Learned estimates of DFT results for possibly hypothetical materials (not simulated directly):

Formula	Symmetry	Functional	R at λ = 550 nm [%]
Ca8Rh2O	C2/m	ML-r2SCAN+rVV10	48
Mg₂Sr₃Al₂	Cmmm	ML-r2SCAN	58
Ho6SnBi	Amm2	ML-r2SCAN	48
VTe₂Pd₃Au₃	Pm	ML-r2SCAN	51
Sr5Ni4	C2/m	ML-r2SCAN	49
La₅Co₁₉B₆	P6/mmm	ML-r2SCAN	55
TiNi₆Cu	P6̄m2	ML-r2SCAN	63
ScRuBi	P4/nmm	ML-r2SCAN	47